Surrogate-model predictions

Task: estimate the ML-HSE06 hybrid DFT result for a nearest-neighbor Au_C–P_Si pair in 4H-carborundum (remark: shallow levels aren't counted).
Answer: trap level E_t − E_v (+1/0) 0.99 eV

Task: estimate the estimated HSE06 hybrid DFT result for Ge on Sn's site next to Mo on Sn's site in rutile SnO2 in P42/mnm.
Answer: E_bind (neutral pair from neutral constituents, > 0 is attractive) -0.02 eV